Surrogate-model predictions

* tetragonal NbAs(001)/orthorhombic TiGe2(010) interface: estimated r²SCAN+rVV10 W_sep 3.6 J m-2
* WC-type MoP(10-11)/tetragonal WSi2(101) interface: estimated r²SCAN+rVV10 W_sep 3.8 J m-2